Properties predicted by machine learning (not simulated directly)

We ran ML-r²SCAN on amorphous SiO₂/HfO₂ with a mixed-oxide dipole layer (75% Th, 25% Li) (remark: a learned potential made the glass; this method failed a lab check; the HfO2 is largely crystalline) and found that its threshold shift is -0.586 V.

When amorphous SiO2/HfO2 with an oxide layer of 75% Sn and 25% Nb is calculated with ML-r²SCAN (remark: a learned potential made the glass; this method failed a lab check; the HfO2 is largely crystalline), the threshold shift is -0.092 V.

When amorphous SiO₂/HfO₂ with a mixed-oxide dipole layer (50% La, 50% Te) is calculated with ML-r²SCAN (remark: a learned potential made the glass; this method failed a lab check; the HfO2 is largely crystalline), the threshold shift is -0.625 V.

We ran ML-r²SCAN on amorphous SiO₂/HfO₂ with a mixed-oxide dipole layer (75% Cs, 25% Dy) (remark: a learned potential made the glass; this method failed a lab check; the HfO2 is largely crystalline) and found that its threshold shift is -1.769 V.

When amorphous SiO₂/HfO₂ with a mixed-oxide dipole layer (75% Yb, 25% Gd) is calculated with ML-r²SCAN (remark: a learned potential made the glass; this method failed a lab check; the HfO2 is largely crystalline), the threshold shift is -0.326 V.

When amorphous SiO2/HfO2 with an oxide layer of 75% Ta and 25% Tb is calculated with ML-r²SCAN (remark: a learned potential made the glass; this method failed a lab check; the HfO2 is largely crystalline), the threshold shift is -0.156 V.

When amorphous SiO₂/HfO₂ with a mixed-oxide dipole layer (75% Na, 25% Sn) is calculated with ML-r²SCAN (remark: a learned potential made the glass; this method failed a lab check; the HfO2 is largely crystalline), the threshold shift is -1.262 V.

We ran ML-r²SCAN on amorphous SiO2/HfO2 with an oxide layer of 75% Nd and 25% P (remark: a learned potential made the glass; this method failed a lab check; the HfO2 is largely crystalline) and found that its threshold shift is -0.491 V.

When amorphous SiO₂/HfO₂ with a mixed-oxide dipole layer (50% Dy, 50% Tl) is calculated with ML-r²SCAN (remark: a learned potential made the glass; this method failed a lab check; the HfO2 is largely crystalline), the threshold shift is -0.796 V.

We ran ML-r²SCAN on amorphous SiO₂/HfO₂ with a mixed-oxide dipole layer (50% B, 50% Ti) (remark: a learned potential made the glass; this method failed a lab check; the HfO2 is largely crystalline) and found that its threshold shift is -0.112 V.

We ran ML-r²SCAN on amorphous SiO₂/HfO₂ with a mixed-oxide dipole layer (50% Mg, 50% Gd) (remark: a learned potential made the glass; this method failed a lab check; the HfO2 is largely crystalline) and found that its threshold shift is -0.399 V.

We ran ML-r²SCAN on amorphous SiO₂/HfO₂ with a mixed-oxide dipole layer (75% Lu, 25% Ce) (remark: a learned potential made the glass; this method failed a lab check; the HfO2 is largely crystalline) and found that its threshold shift is -0.321 V.

When amorphous SiO2/HfO2 with an oxide layer of Al, at 10.9×10¹⁴ cations/cm² is calculated with ML-r²SCAN (remark: a learned potential made the glass; this method failed a lab check; the HfO2 is largely crystalline), the threshold shift is 0.200 V.

When amorphous SiO₂/HfO₂ with a mixed-oxide dipole layer (50% P, 50% Pa) is calculated with ML-r²SCAN (remark: a learned potential made the glass; this method failed a lab check; the HfO2 is largely crystalline), the threshold shift is -0.441 V.

When an amorphous SiO₂/HfO₂ stack with a layer of ytterbium oxide is calculated with ML-r²SCAN (remark: a learned potential made the glass; this method failed a lab check; the HfO2 is largely crystalline), the threshold shift is -0.253 V.

We ran ML-r²SCAN on an amorphous SiO₂/HfO₂ stack with a layer of indium oxide (remark: a learned potential made the glass; this method failed a lab check; the HfO2 is largely crystalline) and found that its threshold shift is -0.168 V.

We ran ML-r²SCAN on amorphous SiO₂/HfO₂ with a mixed-oxide dipole layer (75% Ce, 25% Gd) (remark: a learned potential made the glass; this method failed a lab check; the HfO2 is largely crystalline) and found that its threshold shift is -0.478 V.

When amorphous SiO₂/HfO₂ with a mixed-oxide dipole layer (75% Sm, 25% Gd) is calculated with ML-r²SCAN (remark: a learned potential made the glass; this method failed a lab check; the HfO2 is largely crystalline), the threshold shift is -0.490 V.

We ran ML-r²SCAN on amorphous SiO2/HfO2 with an oxide layer of 50% Ce and 50% Y (remark: a learned potential made the glass; this method failed a lab check; the HfO2 is largely crystalline) and found that its threshold shift is -0.450 V.

When amorphous SiO2/HfO2 with an oxide layer of 75% Gd and 25% Pm is calculated with ML-r²SCAN (remark: a learned potential made the glass; this method failed a lab check; the HfO2 is largely crystalline), the threshold shift is -0.477 V.

When amorphous SiO2/HfO2 with an oxide layer of 75% Eu and 25% W is calculated with ML-r²SCAN (remark: a learned potential made the glass; this method failed a lab check; the HfO2 is largely crystalline), the threshold shift is -0.328 V.

We ran ML-r²SCAN on amorphous SiO₂/HfO₂ with a mixed-oxide dipole layer (50% La, 50% Sn) (remark: a learned potential made the glass; this method failed a lab check; the HfO2 is largely crystalline) and found that its threshold shift is -0.366 V.

When amorphous SiO₂/HfO₂ with a mixed-oxide dipole layer (50% Cs, 50% Te) is calculated with ML-r²SCAN (remark: a learned potential made the glass; this method failed a lab check; the HfO2 is largely crystalline), the threshold shift is -1.497 V.

When amorphous SiO₂/HfO₂ with a mixed-oxide dipole layer (50% Ca, 50% Pr) is calculated with ML-r²SCAN (remark: a learned potential made the glass; this method failed a lab check; the HfO2 is largely crystalline), the threshold shift is -0.777 V.